Machine-learning estimates, not calculations

1. ceria (CeO2) [Fm-3m], interstitial N atom paired with a single I atom replacing O at nearest-neighbour distance: ML-predicted HSE06 (remark: shallow levels aren't counted) location of ε(+6/+4) above the valence band edge 0.8 eV